The numbers that follow are not calculations or measurements: all are machine-learned estimates of what the specified method would give. Some random noise has been added.

For ZrC(001) (rock salt type) coated with Mg(0001), with Mn impurities at 7.4e14 cm⁻² at the boundary (remark: not checked against measurements), the work of separation after relaxation expected from ML-r2SCAN is about 2.0 J m⁻².
Evaluating the E_bind (neutral defects, positive means attraction) for Ge on In's site next to Si on O's site in bixbyite In2O3 (Ia-3) with ML-HSE06 gives 1.9 eV.
According to ML-r2SCAN+rVV10, the relaxed separation work for an interface holding 6.6e14 O atoms per square centimetre between Al(111) and Zr-terminated ZrB2(0001) (aluminium diboride type) (remark: this method has passed no lab check, and failed one on pairs that react) equals 1.8 J m⁻².
For reference, the ML-HSE06 neutral-interstitial binding energy for the Fe_i defect held at a vacancy decorated with three In on adjacent substitutional sites in diamond-cubic Ge (Fd-3m) is 1.87 eV.
ML-r2SCAN+rVV10 | the Sb(0001)/Sc2O3(110) (bixbyite type) interface with P at 10.3 atoms per nm² (remark: this method failed a lab check: a work of adhesion's change between two substrates) | interfacial work of separation | 0.4 J m⁻²
The ML-HSE06 data give the binding energy (positive if they attract) (between neutral defects) for Se on O's site next to interstitial W in alpha-quartz GeO2 (P3121) as -1.30 eV.
We consider a complex of a Pt substitutional and a Cl substitutional in germanium, for which the ML-HSE06 binding energy (positive if they attract) (between neutral defects) is about 1.0 eV.
For the relaxed adhesion energy (work per area to split the interface, minimized over which surface keeps the impurity) of a film of Sn(100) on V-terminated SrVO3(001) (cubic perovskite type) with 8.2e14 atoms/cm² of Cl at the interface (remark: not checked against measurements), ML-r2SCAN yields 0.5 J m⁻².
The ML-HSE06 data give the trap binding energy (last interstitial only, all species neutral, positive if trapped) for the complex formed when interstitial Nb joins a single S2V defect in diamond cubic Si (Fd-3m) as about 2.4 eV.
Result for a defect pair of Bi at the C position and an interstitial Mn atom in 4H-SiC (P6₃mc, hexagonal), ML-HSE06 level, binding energy (positive if they attract) (between neutral defects): about 0.48 eV.
For a single Se atom replacing Si located at the Si(111)/ScPt (relaxed from COD 1523662) boundary (remark: an idealized interface), the energy of segregation (dopant at the optimal interface site minus dopant in the semiconductor) at the ML-r2SCAN level of theory is -1.30 eV.
The entry for a pair made of an Ag-for-Ge substitution and a Zn-for-Ge substitution in zinc-blende Si0.5Ge0.5 (compositionally ordered alloy) records the ML-HSE06 binding energy (positive if they attract) (between neutral defects) as 0.6 eV.
Density functional theory with ML-HSE06 puts the binding energy Eb (> 0 is attractive) for neutral defects for Ag on Si's site next to interstitial Zr in zinc-blende SiGe (F-43m, an ordered alloy) at 1.8 eV.
Property: segregation energy (best interface site versus semiconductor bulk, negative values favour pile-up); system: W at an interstitial site at the buried interface of Be5Au-covered Si(110) (remark: an idealized interface); ML-r2SCAN value: -1.8 eV.
With ML-r2SCAN, the relaxed film-substrate work of separation for B-terminated NbB2(0001) (aluminium diboride type) coated with Pb(001), with H at 1.38 monolayer coverage at the boundary (remark: not checked against measurements) is about 0.1 J m⁻².
This section concerns an extra Zn atom between lattice sites added to the BV cluster in diamond cubic Si (Fd3̄m), whose capture energy (drop in energy on adding one neutral interstitial to the neutral cluster) in ML-HSE06 is 5.3 eV.
The predicted pair binding energy for neutral pair from neutral constituents (isolated defects minus complex) for the O-W pair (O$_{\mathrm{i}}$–W$_{\mathrm{i}}$) in cadmium telluride, using ML-HSE06, is 4.0 eV.
For the TiN(001)/VB(101) (CrB type) interface after the addition of a sheet density of 1.2e15 C atoms per cm² (remark: not checked against measurements), the relaxed interfacial work of separation at the ML-r2SCAN level of theory is about 0.9 J m⁻².
